Estimated by a model fitted to DFT

ML-r2SCAN+rVV10 gives SrCuAs(10-10) [P6$_3$/mmc] on a Rh$_2$S$_3$(100) [Pbcn] substrate an ideal work of separation of 1.39 J/m2.
ML-r2SCAN+rVV10 predicts that AlTi$_4$N$_3$(0001) [P6$_3$/mmc] on a HoTl(111) [Pm-3m] substrate has an ideal work of separation of 3 J/m2.
ML-r2SCAN+rVV10 gives Cu(100) [Fm-3m] on a LiZnN(110) [F-43m] substrate (remark: this method failed a lab check: work of separation) an ideal work of separation of 2 J/m2.
ML-r2SCAN+rVV10 predicts that GeTe(100) [Fm-3m] on an AgAlSe$_2$(101) [I-42d] substrate has an ideal work of separation of 0.42 J/m2.
ML-r2SCAN+rVV10 gives GaBO$_3$(10-11) [R-3c] on a Mg$_2$Sn(110) [Fm-3m] substrate an ideal work of separation of 1.37 J/m2.
ML-r2SCAN+rVV10 gives Zr$_2$Si(001) [I4/mcm] on a NdTe(100) [Fm-3m] substrate an ideal work of separation of 2.02 J/m2.
ML-r2SCAN+rVV10 predicts that LiGa(100) [Fd-3m] on a Gd$_2$BiO$_2$(001) [I4/mmm] substrate has an ideal work of separation of 1.58 J/m2.
ML-r2SCAN+rVV10 predicts that YSi(001) [Cmcm] on a HfB$_2$(11-20) [P6/mmm] substrate has an ideal work of separation of 2.64 J/m2.
ML-r2SCAN+rVV10 gives Ag$_3$Sn(100) [Pmmn] on a Cu(100) [Fm-3m] substrate an ideal work of separation of 2.47 J/m2.
ML-r2SCAN+rVV10 gives AlP(110) [F-43m] on a SiS$_2$(100) [Ibam] substrate an ideal work of separation of 0.17 J/m2.
ML-r2SCAN+rVV10 gives ScRh$_3$(100) [Pm-3m] on a MnPt(101) [P4/mmm] substrate an ideal work of separation of 4.21 J/m2.
ML-r2SCAN+rVV10 gives Pd$_4$Se(100) [P-42$_1$c] on a LaFeO$_3$(100) [Pnma] substrate (remark: this method failed a lab check: work of separation) an ideal work of separation of 1.53 J/m2.
ML-r2SCAN+rVV10 predicts that Nb$_2$Se$_3$(10-1) [P2$_1$/m] on a Ni(110) [Fm-3m] substrate has an ideal work of separation of 1.94 J/m2.
ML-r2SCAN+rVV10 gives the interface between Pt(001) and Mo-terminated CuAl2-type Mo$_2$B(001) (remark: this method has passed no lab check, and failed one on pairs that react) an ideal work of separation of 6.16 J/m2.
ML-r2SCAN+rVV10 predicts that I4/mmm TiAl3(001) on Fm-3m LaBi(100) has an ideal work of separation of 1.56 J/m2.
ML-r2SCAN+rVV10 gives Ti$_2$AlN(0001) [P6$_3$/mmc] on an AlB$_2$(0001) [P6/mmm] substrate an ideal work of separation of 7.07 J/m2.
ML-r2SCAN+rVV10 predicts that Fm-3m Xe(110) on I-42d AgAlTe2(101) has an ideal work of separation of 0.17 J/m2.
ML-r2SCAN+rVV10 gives SiO$_2$(101) [I-42d] on a CuGaS$_2$(101) [I-42d] substrate an ideal work of separation of 1.73 J/m2.
ML-r2SCAN+rVV10 gives LaMg$_3$(100) [Fm-3m] on a HoTe(100) [Fm-3m] substrate an ideal work of separation of 1.21 J/m2.
ML-r2SCAN+rVV10 gives Co$_2$Si(101) [Pnma] on a Sb$_2$Te$_3$(0001) [R-3m] substrate (remark: this method failed a lab check: work of separation) an ideal work of separation of 1.9 J/m2.
ML-r2SCAN+rVV10 gives Ia-3 Lu2O3(110) on I-43d Bi4Si3O12(110) an ideal work of separation of 1.68 J/m2.
ML-r2SCAN+rVV10 predicts that P63mc MoN(10-10) on Pm-3m RbGeI3(110) (remark: this method failed a lab check: work of separation) has an ideal work of separation of 1.02 J/m2.
ML-r2SCAN+rVV10 predicts that RbCl(100) [Fm-3m] on a Li$_2$CN$_2$(101) [I4/mmm] substrate has an ideal work of separation of 0.39 J/m2.
ML-r2SCAN+rVV10 gives TiAl$_3$(112) [I4/mmm] on an AlPO$_4$(10-10) [P3$_1$21] substrate (remark: this method failed a lab check: work of separation) an ideal work of separation of 0.71 J/m2.
ML-r2SCAN+rVV10 gives Co$_2$MnSi(110) [Fm-3m] on a NdRhO$_3$(001) [Pnma] substrate (remark: this method failed a lab check: work of separation) an ideal work of separation of 2.87 J/m2.
ML-r2SCAN+rVV10 predicts that Dy(0001) [P6$_3$/mmc] on a ZrO$_2$(100) [Pca2$_1$] substrate (remark: this method failed a lab check: work of separation) has an ideal work of separation of 2.27 J/m2.
ML-r2SCAN+rVV10 gives Pm-3m ErMg(100) on Fm-3m NiSi2(110) an ideal work of separation of 3.23 J/m2.
ML-r2SCAN+rVV10 gives the interface between Be(0001) and Ti-terminated 211 MAX-type Ti$_2$AlC(0001) (remark: this method has passed no lab check, and failed one on pairs that react) an ideal work of separation of 4.43 J/m2.
ML-r2SCAN+rVV10 gives Ni(100) [Fm-3m] on a HfZrO$_4$(001) [P2$_1$] [ferroelectric hafnia (100)] substrate (remark: this method failed a lab check: work of separation) an ideal work of separation of 2.12 J/m2.
ML-r2SCAN+rVV10 gives Ir(100) [Fm-3m] on a NaCl(110) [Fm-3m] substrate (remark: this method failed a lab check: work of separation) an ideal work of separation of 0.72 J/m2.
ML-r2SCAN+rVV10 gives CaBr$_2$(010) [Pnnm] on a KO(010) [Cmce] substrate an ideal work of separation of 0.2 J/m2.
ML-r2SCAN+rVV10 predicts that Ta$_5$B$_6$(111) [Cmmm] on a Cu(111) [Fm-3m] substrate has an ideal work of separation of 3.46 J/m2.